- glassy SiSeS (atomic ratio Si:Se:S = 18:49:33): ML-r²SCAN with HSE06's shift (remark: a learned potential made the glass; this method failed a lab check) estimated Tauc band gap 1.91 eV
- BCsKNaP₂ (R3̄), phosphorus self-interstitial (Pᵢ): ML-r²SCAN+rVV10 with HSE06 band edges (remark: further charges may be stable) donor level (0/+) above E_v 0.42 eV
- CO₁₂Zn₃Zr₃ (Cc): ML-r²SCAN+rVV10 estimated electronic band gap 3.59 eV
- Cu(111)/GaS monolayer: ML-r²SCAN+rVV10 W_ad (unrelaxed) 0.61 J/m^2
- β-Ga₂O₃(001) covered by Ti₂Pd: ML-r2SCAN meta-GGA specific interface energy γ_i -2.75 J/m^2
- Cu₃O₆V₂ (P1̄): ML-r²SCAN+U estimated electronic band gap 0.63 eV
- GeSb4S7 (C222): ML-r²SCAN+rVV10 valence-band hole effective mass 0.79 mₑ
- CdO₄Sc₂ (Cmcm): ML-HSE06 hybrid DFT estimated electronic band gap 4.12 eV
- amorphous La42Ti36Ta12Si10 oxide: ML-r2SCAN meta-GGA (remark: a learned potential made the glass) formation energy E_f -3.29 eV/atom
- 3R-CuCrO₂(112̄0)/cubic CaF₂(111) junction: ML-r²SCAN+rVV10 (remark: this method failed a lab check) work of separation 0.85 J/m^2
- Ba₃Cl₈Pb (I4/mmm): ML-r²SCAN+rVV10 CBM effective mass 1.14 mₑ
- amorphous Ga80Y11Al9 oxide: ML-r2SCAN meta-GGA (remark: a learned potential made the glass) ε(0) 11.8